Estimated by a model fitted to DFT

Ti (0001) [P63/mmc] on ZrMo2O8 (20-1) [C2/c] was studied in ML-estimated r²SCAN+rVV10 (remark: this method failed a lab check: work of separation), where its work of separation per unit area equals 4.89 J/m².